Rough figures, taken from calculations and perturbed at random

approximate DFT-HSE06 gives migration of the Mn interstitial in bixbyite In$_{2}$O$_{3}$ (+2 charge state, unpaired electrons: 5) a barrier to long-range migration in three dimensions of 1.03 eV.